- triclinic Hf2O48Pb4Sc18Te3 (space group P-1, no. 2): ML-r2SCAN shear modulus G 76 GPa
- amorphous In0.72Ga0.16Al0.12O1.5: ML-r2SCAN+rVV10 (remark: a learned potential made the glass) ρ 6.3 g cm⁻³
- β-AlIn0.5Ga0.5O3/β-Al0.75In0.5Ga0.75O3 interface (substrate: β-Al0.5Ga1.5O3(−201)): an ML model of a dielectric-dependent hybrid + spin-orbit coupling (remark: this method failed a lab check) valence band discontinuity ΔEv (positive if higher in the first layer) -0.1 eV
- Ta3MnRh2 (space group I4/mmm): ML-r2SCAN ΔEf -0.3 eV atom⁻¹
- TiCuInGe (space group P4/nmm): ML-r2SCAN estimated Eg 0.0 eV
- O3Te2 (space group R-3m): ML-r2SCAN electron-phonon resistivity at 300 K 41 micro-ohm cm
- tetragonal AgCaCo4FeHf5 (space group P4/mmm, no. 123): ML-r2SCAN, from the Fermi surface average plasma frequency ωp 3.2 eV
- HfHgSn (space group P63/mmc), (10-12) surface: ML-r2SCAN surface energy 0.6 J m-2
- cubic CaO12Ru4Zn3 (space group Im-3, no. 204), (3 2 1) surface plane: ML-PBEsol surface energy 1.5 J m-2
- monoclinic AlF2NSeSi (space group Cc, no. 9), pair of Al_Si and Si_Al antisite defects, charge: 0: ML-r2SCAN close anti-site pair energy 1.1 eV
- trigonal Ba10Hf3O20Zr2 (space group P-3m1, no. 164), (11-20) surface plane, from the bulk band edges: ML-HSE06 VBM depth below vacuum 4.4 eV
- hexagonal B2Ge (space group P6/mmm, no. 191), B vacancy migration, path: the easiest: ML-r2SCAN on a learned potential's paths diffusion barrier 1.3 eV